README: all listed values are machine-learned estimates of what the stated method would give and should not be cited as calculations or measurements. Some random noise has been added.

With exchange and correlation described by ML-predicted r2SCAN, the work of separation (relaxed, with the impurity staying on whichever surface gives the lower energy) for the Sn(100)/ζ-Fe2N-type W2C(111) stack with 4.1 atoms/nm² of O between the layers (remark: not checked against measurements) is 1.07 J/m2.
Result for TiSi-ended Ti5Si3(0001) (Mn5Si3 structure) coated with In(101), with F at a dose of 5.6e14 cm^-2 at the boundary (remark: not checked against measurements), ML-predicted r2SCAN level, relaxed film-substrate work of separation: about 0.81 J/m².
At the ML-predicted HSE06 level, the defect-pair binding energy (all species neutral, positive for attraction) for substitutional Na on the Ge site and a single O interstitial on neighbouring sites in SiGe, ordered as zinc blende (the real alloy is random) is about 2.22 eV.
The ML-predicted r2SCAN number for the interfacial dopant segregation energy of As substituting for Si in the interfacial region of amorphous SiO2/Si(001) (remark: an idealized interface; a learned potential made the glass) is -0.4 eV.
Within the ML-predicted HSE06 approximation, the interstitial detachment energy (cost of moving the added interstitial far from the cluster, all species neutral) for an extra Pd atom between lattice sites added to the dopant-decorated vacancy N2V in Ge (Fd-3m) takes the value 2.5 eV.
The ML-predicted r2SCAN functional places the work of separation for Rh(001) in contact with ZnGa2O4(001) (spinel structure) across an interface containing a sheet density of 2.9e14 N atoms per cm² (remark: not checked against measurements) at 0.8 J/m2.
Question: For an extra S atom between lattice sites bound to the vacancy-dopant cluster Si3V in Ge (remark: all defects neutral), what is the binding energy of the added interstitial in ML-predicted HSE06? Answer: 3.9 eV.
Estimated neutral-pair binding energy for the 1NN complex of Ca substituting for Ge with the Cr-on-Si substitution in SiGe (F-43m) (ML-predicted HSE06): 1.9 eV.
For the first-neighbour pair formed by an added Mo atom on top of the layer and an added Au atom on top of the layer in monolayer WS2 (remark: all defects neutral), ML-predicted HSE06 gives the defect-pair binding energy as 2.1 eV.
The ML-predicted r2SCAN relaxed work of separation (impurity left on the energetically preferred surface) for Ni(111) bonded to ZrN(110) (rock salt structure) with S at a coverage of 0.53 ML in between (remark: not checked against measurements) is 2.0 J/m2.
ML-predicted HSE06 predicts the neutral complex binding energy for a complex of interstitial Ni and Sc at an interstitial site at nearest-neighbour separation in orthorhombic Si2N2O to be 1.6 eV.
For TiAl(101) in contact with polar orthorhombic hafnia-type ZrO2(210) across an interface containing 3.4 atoms of Cl per square nanometre (remark: not checked against measurements), ML-predicted r2SCAN gives the separation energy per unit area (after relaxation, impurity kept on the side that minimizes the energy) as 0.28 J/m2.
In the ML-predicted r2SCAN description of the Ag(111)/LaOBr(001) (matlockite structure) junction incorporating S at a dose of 1.3e15 cm^-2 (remark: not checked against measurements), the film-substrate work of separation (including relaxation, with the impurity remaining on the surface where it is more stable) is 0.2 J/m².
